Sr2VN3 (C2/c), S on N's site / ML-DD-RSH-CAM (remark: further charges may be stable) / (+/0) donor level above the valence band: 1.85 eV